Within ML-r2SCAN meta-GGA, MnCoSi (space group P31m) is found to have an unscreened plasma frequency of 3.1 eV.
A neutral In-site vacancy (V_In) in rhombohedral Ag1 In1 S2 (space group R-3m) (In-rich) was studied in ML-r2SCAN+rVV10, where its formation energy equals 3.8 eV.
tetragonal I2 Se1 Te1 (space group P4/nmm) was studied in ML-r2SCAN+rVV10 (remark: without LO-TO splitting), where its highest Γ-point phonon frequency equals 205 1/cm.
monoclinic Ba1 O2 (space group C2/c) was studied in ML-r2SCAN meta-GGA (remark: without LO-TO splitting), where its highest Γ-point phonon frequency equals 916 1/cm.
Within ML-r2SCAN meta-GGA, PrRh2Zn2 (space group P-31m) is found to have a B0 of 116 GPa.
triclinic Ba8 Pa1 Rb8 S32 U7 (space group P-1) was studied in ML-GW (G0W0@HSE06), where its predicted electronic band gap equals 2.2 eV.
monoclinic Al4 As1 K2 P1 Si2 (space group C2/c) (temperature: 300) was studied in ML-r2SCAN+rVV10, where its κL (avg., isotopically pure, 300 K, r2SCAN-BTE) equals 5 W m⁻¹ K⁻¹.
Ti(0001) in contact with olivine-type BeAl2O4(100) was studied in ML-r2SCAN+rVV10 with HSE06 band edges, where its φBn equals 4.0 eV.
Within ML-r2SCAN+rVV10, the BiS2 bilayer (remark: this method failed a lab check) is found to have a separation work of 0.37 J m-2.
Within ML-r2SCAN+D4, triclinic Al4 Li1 Na1 Sb2 Te4 (space group P-1) is found to have a B0 of 30 GPa.
Within ML-r2SCAN+rVV10, I-42m Cu2CdGeSe4(001) on I4/mcm KInTe2(100) (remark: this method failed a lab check) is found to have an interface separation energy of 0.3 J m-2.
glassy As-Se-Te (45 at.% Se and 7 at.% Te, balance As) was studied in ML-r2SCAN+D3 (remark: a learned potential made the glass), where its per-atom formation energy equals 0.0 eV/atom.
the (114) tetragonal Ge2 La2 O1 Y2 surface (space group I4/mmm) was studied in ML-r2SCAN meta-GGA, where its surface energy equals 1.0 J m-2.
Within ML-r2SCAN meta-GGA, the (01-15) surface of Tm2Ag3Cu (space group R-3m) is found to have an E_vac − EF of 3.6 eV.
Within ML-HSE06+SOC, the ZnCdSe (37.5% Zn)/Cd0.375Mg0.625S0.125Se0.875 interface (substrate: InP(001)) (remark: this method failed a lab check) is found to have a CBO (Cd0.375Mg0.625S0.125Se0.875 relative to Zn0.375Cd0.625Se) of 0.5 eV.
Within ML-r2SCAN+U, orthorhombic Au2 Ca3 O5 (space group Immm) is found to have a predicted electronic band gap of 0.6 eV.
glassy aluminum calcium silicon boron oxide (Ca/(Al+Ca+Si+B) = 0.3, Si/(Al+Ca+Si+B) = 0.14, B/(Al+Ca+Si+B) = 0.11) was studied in ML-r2SCAN with HSE06's shift (remark: a learned potential made the glass; this method failed a lab check), where its predicted optical band gap (Tauc) equals 6.0 eV.
glassy As-Te-Se (28 at.% Te and 21 at.% Se, balance As) was studied in ML-r2SCAN meta-GGA (remark: a learned potential made the glass), where its static dielectric constant ε0 equals 18.
the (11-20) hexagonal S4 Y3 surface (space group P63/m) was studied in ML-r2SCAN meta-GGA, where its E_vac − EF equals 3.4 eV.
cubic Co1 Ga2 Ni1 (space group Fm-3m) was studied in ML-r2SCAN+rVV10, where its formation energy per atom equals -0.3 eV/atom.
a MnIr(110) (P4/mmm)/BaNb7O9(001) (P4/mmm) junction was studied in ML-r2SCAN+rVV10 (remark: this method failed a lab check), where its interface separation energy equals 2.0 J m-2.
Within ML-r2SCAN meta-GGA, the (011) surface of Y2UTa7Ge2 (space group P1) is found to have an E_vac − EF of 3.5 eV.
Within ML-r2SCAN meta-GGA, a neutral Sn-site vacancy (V_Sn) in orthorhombic Sb1 Se1 Sn1 (space group Pnma) (Sn-rich) is found to have a formation energy of 0.9 eV.
Within ML-r2SCAN+rVV10, monoclinic I4 In1 Y1 (space group C2/m) is found to have an electron effective mass m* of 0.8 m_0.